Estimated by a model fitted to DFT

compound	method	remark	work of interfacial separation [J/m2]
film of body-centered tetragonal Pa(101) on tetragonal Nb₅Ge₃(101)	ML-estimated r2SCAN+rVV10	-	3.7
film of NaCl-type PaAs(100) on rhombohedral KLaTe₂(101̄1)	ML-estimated r2SCAN+rVV10	this method failed a lab check: work of separation	0.4